Estimated by a model fitted to DFT

* theta-Al2O3, single P atom replacing Al and Mo occupying one Al site side by side: surrogate HSE06 (remark: shallow levels aren't counted) ε(+5/+4) referenced to the valence band edge 0.15 eV
* HfZrO4 (Pc), K_Hf-Sc_Hf complex, an ordered alloy: ML-estimated HSE06 (remark: shallow levels aren't counted) 0/-1 level, VBM-referenced 1.19 eV
* wurtzite GaN, substitutional Al on the Ga site directly beside one Ga atom in place of a host N atom: ML-HSE06 (remark: shallow levels aren't counted) transition level above valence band (+2/+1) 1.28 eV